* RhPt$_2$Sn$_8$ (space group No. 12): ML-r²SCAN permittivity at 633 nm (ε1) -4.9
* Zr$_3$ScAl$_8$ (space group No. 160): ML-r²SCAN permittivity at 633 nm (ε1) 3.2
* V$_4$GeC$_3$ (space group No. 194): ML-r²SCAN permittivity at 633 nm (ε1) -1.1
* SrPd$_3$Al$_2$ (space group No. 191): ML-r²SCAN permittivity at 633 nm (ε1) -10.5
* SrPt4B12 (space group Im-3): ML-r²SCAN permittivity at 633 nm (ε1) 2.5
* TaTi$_3$Ir$_{12}$Ru (space group No. 147): ML-r²SCAN permittivity at 633 nm (ε1) 13.4
* LaNiB (space group P4/nmm): ML-r²SCAN+rVV10 permittivity at 633 nm (ε1) 0.0
* ZrAl$_5$W$_6$ (space group No. 71): ML-r²SCAN permittivity at 633 nm (ε1) -0.4